{"compound": "monolayer BiOCl on VSe2", "method": "ML-r²SCAN+rVV10 with HSE06 band edges", "remark": "this method failed a lab check", "electron injection barrier [eV]": 0.55}
{"compound": "monolayer InSe on Tl(0001)", "method": "ML-r²SCAN+rVV10 with HSE06 band edges", "remark": "this method failed a lab check", "electron injection barrier [eV]": 0.04}
{"compound": "graphite/single-layer MoS₂ contact", "method": "ML-r²SCAN+rVV10 with HSE06 band edges", "remark": "this method failed a lab check", "electron injection barrier [eV]": 0.37}
{"compound": "NbS₂/single-layer MoTe₂ contact", "method": "ML-r²SCAN+rVV10 with HSE06 band edges", "remark": "this method failed a lab check", "electron injection barrier [eV]": 1.41}
{"compound": "ZrC(100)/single-layer BiOCl contact", "method": "ML-r²SCAN+rVV10 with HSE06 band edges", "remark": "this method failed a lab check", "electron injection barrier [eV]": -0.35}
{"compound": "Y(0001)/single-layer BiOBr contact", "method": "ML-r²SCAN+rVV10 with HSE06 band edges", "remark": "this method failed a lab check", "electron injection barrier [eV]": -0.71}
{"compound": "monolayer PdS2 on Ni(100)", "method": "ML-r²SCAN+rVV10 with HSE06 band edges", "remark": "this method failed a lab check", "electron injection barrier [eV]": 0.80}
{"compound": "monolayer GaS on ZrSiTe", "method": "ML-r²SCAN+rVV10 with HSE06 band edges", "remark": "this method failed a lab check", "electron injection barrier [eV]": 1.33}